Estimates, from a fitted model

Columns: ML-estimated volume per atom [Å³]; ML-estimated shear modulus [gigapascals]; ML-estimated elastic modulus [GPa]; ML-estimated linear coefficient of thermal expansion [ppm/K]
Al₂GdS₃IBr₂ is 29 10.6 27 17
SrH₇AsC₂O₈ is 10.3 13.5 35 23
FeGe₃C₈N₅O₇ is 18.4 10.7 28 9
TaH₇C₄N₂Cl₆ is 15.9 5.5 14 30
Au₂GaMg₃ is 18.3 32.1 90 19
La₃Si₄Ni₂₉O₁₀ is 11.7 71 190 12
Cu₃CoGaO₆ is 10.6 50 140 9
Hf₁.₀₇Mo₀.₉₃P is 15.7 121 300 7.7
NaSr2OsO6 is 13.2 37.7 100 16
CaMgSb₂O₇ is 11.7 86 220 9
CuK₃O₄F₃ is 15.4 15.0 40 31
BiInDy₄S₉ is 22 32.1 80 12
KHoO2 is 15.9 56 140 13
B₈H₈F₂CoN₂Se₂ is 11.4 10.2 26 22
Fmmm Cu₃Ca₂LiO₆ is 11.5 48.0 120 14
C2 K₆Te₆Se₂O₂₅ is 15.8 20.8 54 24